Rough figures, taken from calculations and perturbed at random.

Method: approximate HSE06; property: (-4/-2) CTL below the CBM; structure: the complex formed by Ge incorporated on the Al sublattice and Ge incorporated on the Al sublattice in α-Al₂O₃ (remark: some electrons of Ge_Al–Ge_Al(-4) may be the host's own); value: about 0.75 eV.
With exchange and correlation described by approximate r2SCAN+rVV10 with HSE06 band edges, the ΔEc (CdS relative to ScAuSn) for the CdS(112̄0) [P6₃mc]/ScAuSn(110) [F4̄3m] interface is about 0.47 eV.
At the approximate HSE06 level, the binding energy Eb (Fermi level at the conduction band minimum, positive if bound) for the complex formed by Al incorporated on the Hf sublattice and Si incorporated on the Hf sublattice in HfZrO₄ (#7, ordered mixed crystal) (remark: some electrons of Al_Hf–Si_Hf(-3) may be the host's own; some electrons of Si_Hf(-2) may be the host's own) is 0.5 eV.
For N in place of As or P at the interface of In0.5Al0.5As on InP(001) (1.43×10¹⁴ per cm²), the change in the band discontinuities ΔEv and ΔEc (In₀.₅Al₀.₅As minus InP) expected from approximate HSE06 is -0.01 eV.
For the complex formed by Ca incorporated on the Zr sublattice and the H interstitial in m-ZrO₂, the (-3/-1) CTL below the CBM expected from approximate HSE06 is about 1.1 eV.
The approximate HSE06 migration barrier for 3D diffusion for Alᵢ diffusion in MgO (+3 charge state) is about 1.17 eV.
Property: per-defect segregation energy; system: a Σ3(112) tungsten grain boundary with oxygen segregated to interstitial site 1; approximate r2SCAN (Ansatz, on a learned potential's structure, grain ang: 18, mesh ang: 48, relaxed ang: 10) value: about -1.08 eV.
In the approximate r2SCAN+rVV10 description of a TiN(100) contact to single-layer WSi₂N₄, the Wad (unrelaxed) is about 0.27 J m⁻².
The table lists the approximate r2SCAN (Ansatz, on VASP's structure) ΔΦBn for Ga for Si in plane 2 (site 2, with 2 Ge and 2 Si as neighbours) at a contact of amorphous Ti0.50(Si,Ge)0.50 on Si0.5Ge0.5, sample 3 as 0.26 eV.
With the approximate r2SCAN+rVV10 with HSE06 band edges functional, the ΔEc (Fe₃Al₂Si₃ relative to ZnPdF₆) for the Fe₃Al₂Si₃(001) [P1̄]/ZnPdF₆(123̄2) [R3̄] interface works out to about 0.23 eV.
Modelling the complex formed by Be incorporated on the Ga sublattice and a vacant Ga site in GaSb with approximate r2SCAN, one finds that the (-3/-2) CTL above the VBM is -0.41 eV.
Estimated dopant segregation energy (interface minus Si bulk) for In incorporated on Ge or Si sites at the boundary between the Si₀.₅Ge₀.₅ layer and the underlying Si(110) (1.19·10¹⁴ at./cm²) (remark: the alloy is an ordered stand-in) (approximate HSE06): about -0.3 eV.
The approximate r2SCAN+rVV10 with HSE06 band edges number for the ΦBn of W(110) on ZrO₂(100) (polar orthorhombic hafnia structure) is about 1.23 eV.
Method: approximate r2SCAN+rVV10 with HSE06 band edges; property: ΔEv (WSi₂N₄ relative to BiTeBr); structure: a BiTeBr/WSi₂N₄ heterobilayer (remark: this method failed a lab check: barrier for holes); value: about 0.8 eV.
